A fitted model's guesses for possibly hypothetical materials.

OsY₄Br₄ (space group #15); ML-r2SCAN; band gap Eg neglecting spin-orbit coupling (r2SCAN): 0.85 eV
Zn₂BiLiF₈ (space group #139); ML-r2SCAN; band gap Eg neglecting spin-orbit coupling (r2SCAN): 5.00 eV
CaNa₃Rb₃Br₈ (space group #166); ML-r2SCAN; band gap Eg neglecting spin-orbit coupling (r2SCAN): 4.98 eV
Au₇RhRb₇FrCl₂₄ (space group #1); ML-r2SCAN; band gap Eg neglecting spin-orbit coupling (r2SCAN): 0.82 eV
SrUO4 (space group Cmmm); ML-r2SCAN; band gap Eg neglecting spin-orbit coupling (r2SCAN): 2.20 eV
SnTl₂Li₂I₆ (space group #12); ML-r2SCAN; band gap Eg neglecting spin-orbit coupling (r2SCAN): 2.26 eV
SnBi₂SrS₆ (space group #146); ML-r2SCAN; band gap Eg neglecting spin-orbit coupling (r2SCAN): 1.53 eV
ZrCd₂O₄ (space group #70); ML-r2SCAN; band gap Eg neglecting spin-orbit coupling (r2SCAN): 2.10 eV
InAsSe (space group #8); ML-r2SCAN; band gap Eg neglecting spin-orbit coupling (r2SCAN): 0.84 eV
Mg₂SrF₆ (space group #89); ML-r2SCAN; band gap Eg neglecting spin-orbit coupling (r2SCAN): 7.84 eV
Ge₁₄H₉CuN₆S (space group #2); ML-r2SCAN; band gap Eg neglecting spin-orbit coupling (r2SCAN): 1.17 eV
CSe₂O₅ (space group #5); ML-r2SCAN; band gap Eg neglecting spin-orbit coupling (r2SCAN): 3.24 eV